# Machine-learning estimates for possibly hypothetical materials (not simulated directly)

Q: What does ML-r2SCAN+rVV10 and r2SCAN give for NbOI3 (C2)?
A: The maximum d33 over all directions is 47 pC/N.

Q: What does ML-DFT-r2SCAN give for Sr3Al2N4 (Pnna, No. 52)?
A: The electron mass parallel to the c-axis is 0.4 m_0.

Task: estimate the ML-DFT-r2SCAN result for Ag2TiP2 (I-42d, No. 122).
Answer: density 5.8 g/cm^3

Task: estimate the ML-DFT-r2SCAN result for GdAl2B4W6 (I4/mmm).
Answer: largest sphere-integrated spin magnetisation 7.0 Bohr magnetons